Neither calculated nor measured, every value below is a machine-learned model's estimate of what the named method would find. Some random noise has been added.

For the pair dissociation energy (energy needed to split the neutral pair into isolated neutral defects) of substitutional Ba on the Si site in the first coordination shell of an interstitial Al atom in Si, ML-predicted HSE06 yields 3.2 eV.
What does ML-predicted HSE06 give for the neutral binding energy (referenced to the two isolated neutral defects, positive if pairing is favoured) of Sr occupying one Ge site and the W-on-Si substitution side by side in SiGe, ordered as zinc blende (the real alloy is random)? about 2.7 eV.
ML-predicted HSE06 binding energy (separated minus paired, all defects neutral) for the O interstitial and an extra Zr atom between lattice sites side by side in SiGe (F-43m): about 0.73 eV.
The value we adopt for the ML-predicted HSE06 pair binding energy (neutral charge states, negative if unbound) of a substitutional Y atom and interstitial vanadium in adjacent positions in the germanium lattice is 1.7 eV.
[ML-predicted HSE06] The binding energy for the Bi-on-S substitution in the first coordination shell of the Ag_i defect in bulk 2H-MoS2 (remark: all defects neutral) is 0.72 eV.
The ML-predicted HSE06 prediction for the defect-pair binding energy (all species neutral, positive for attraction) of a single Zn interstitial and As occupying one P site in adjacent positions in the GaP lattice is 0.63 eV.
Going by ML-predicted HSE06, the neutral-pair binding energy for a defect pair in silicon with one Pt atom in place of a host Si atom next to C on a host lattice site should be 0.21 eV.
The ML-predicted HSE06 total association energy (energy released when the vacancy and all dopants come together, all species neutral) for a single N2AlV defect in silicon is 6.2 eV.
The binding energy (neutral pair relative to its separate neutral parts, positive if bound) for a complex of a single Ti interstitial and Se on the O sublattice at nearest-neighbour separation in crystalline InGaZnO4, with Ga and Zn ordered in rows, according to ML-predicted HSE06, is -0.42 eV.
